ML-r2SCANh gives Mg16SiC7 (Immm) a net moment of 0.000 μB per atom.